ML-r2SCAN+rVV10 with HSE06 band edges predicts that Pmc21 AlGaN2(100) [wurtzite (11-20)] on P63/mmc BaAgSb(10-10) has a ΔEv (film relative to the substrate) of -2.89 eV. ML-r2SCAN+rVV10 with HSE06 band edges predicts that Pca21 HfO2(100) on I4/mcm SrS2(001) has a ΔEv (film relative to the substrate) of -2.93 eV. ML-r2SCAN+rVV10 with HSE06 band edges gives R-3m Th3N4(0001) on Cm ScAl3Sb4(010) [wurtzite (11-20)] a ΔEv (film relative to the substrate) of -0.93 eV. ML-r2SCAN+rVV10 with HSE06 band edges predicts that the KI(110)/BaMg2Sb2(0001) heterojunction has a ΔEv (film relative to the substrate) of -2.66 eV.